Surrogate-model predictions

Pm-3m Ti3InN(100) on P6222 CrSi2(10-10) by ML-r2SCAN+rVV10 (remark: this method failed a lab check: work of separation) -> work of separation 3.94 J m⁻²
CaAg(010)/LuIr2(111) by ML-r2SCAN+rVV10 -> work of separation 2.86 J m⁻²